Estimated by a model fitted to DFT

Calculations on Ti₂Se(100) covered by YbSi₂(112̄1) with estimated r2SCAN+rVV10 yield a work of separation of 2.95 J m⁻².